{"formula": "CuCaO2 (100) surface", "sg": "#12", "xc": "ML-r²SCAN+U+rVV10", "valence band maximum below the vacuum level [eV]": 4.69}